Estimates, from a fitted model

Columns: ML-estimated band gap [electronvolts]; ML-estimated volume modulus [GPa]; ML-estimated formation enthalpy per atom [eV/atom]; ML-estimated atomic volume Ω [Å³/atom]; ML-estimated thermal conductivity κ [W/(m K)]
Ge₀.₀₉Sn₀.₉₁Sb₂Te₄: 0.35 32.0 -0.21 31.8 0.68
AlAgSn₂S₄: 1.9 36.4 -0.66 22.8 0.63
Dy₂S₂.₇Se₀.₃: 2.6 80 -2.35 22.8 1.60
Se₀.₃S₀.₇F₆: 7.1 6.7 -1.80 13.98 1.11
In₂Sn₂S₅: 1.5 38.0 -0.60 23.6 0.94
Cs₀.₉₆Na₀.₀₄S: 2.6 14.0 -1.16 40.1 0.56
Al₀.₆HgTe₀.₀₁Se₀.₃₅S₀.₀₄: 1.1 49.4 -0.25 23.0 6.2
CsLi₈(B₇O₁₂)₃: 7.1 38.9 -2.68 9.90 3.10
NaCu₃Zn₂O₅: 1.9 99 -1.24 11.80 3.19
Rb₂CuSb₂Cl₇: 2.1 17.6 -1.31 29.5 0.436
ZnSb₁.₇₈Bi₀.₂₂Se₄ (C2/m, no. 12): 1.0 30.8 -0.40 26.3 0.69
ZnRh₁.₃In₀.₇O₄: 2.1 190 -1.46 11.50 6.7
KAl0.7In0.3S2: 3.6 25.6 -1.43 25.8 1.19
Hf0.59Ti0.41Se2: 0.38 38.0 -1.35 23.4 2.86
MgPbSiO₄ (Pnma, no. 62): 4.4 80 -2.60 13.43 2.21
F₂: 6.1 4.01 -0.22 15.15 2.33
Sb₂Te₂.₉Se₀.₁: 0.30 35.6 -0.13 31.8 1.07
EuIr₄In₂Si₄: 0.31 159 -0.72 17.63 3.98
Ga3Y5O12: 5.1 141 -3.34 13.69 6.5
EuScCu₀.₉₆Ag₀.₀₄S₃ (Cmcm, no. 63): 1.6 66 -1.86 19.74 1.39
RbAs2SnAgS6: 1.9 23.1 -0.48 25.0 0.64
GeP₃RuO₁₁: 2.4 44.5 -2.10 12.11 3.56
LaBaSeO: 2.2 61 -2.79 25.5 12.3
SrNaB₅O₉: 4.9 44.3 -2.77 11.26 2.43